ML-r2SCAN+rVV10 predicts that orthorhombic BaMgF4(010)/monoclinic La2Si2O7(011) has an interfacial dipole shift of 1.31 eV.

ML-r2SCAN+rVV10 gives tetragonal AlGaAs2(100) [zincblende (110)]/rhombohedral NaTmS2(10-14) an interfacial dipole shift of 1.40 eV.

ML-r2SCAN+rVV10 gives cubic CdSe(110)/hexagonal Ba4Ta2O9(0001) an interfacial dipole shift of 2.85 eV.

ML-r2SCAN+rVV10 gives Fm-3m MgSe(100) on F-43m InP(110) an interfacial dipole shift of -0.74 eV.